CdMn4Li3Cl15 (space group No. 148) by ML-HSE06 -> predicted band gap 0.1 eV
HfSc6N6 (space group No. 148) by ML-HSE06 -> predicted band gap 0.0 eV
K3Rb4AsSe8 (space group P21/m) by ML-HSE06 -> predicted band gap 2.0 eV
CdNa3SbSe4 (space group No. 8) by ML-HSE06 -> predicted band gap 2.3 eV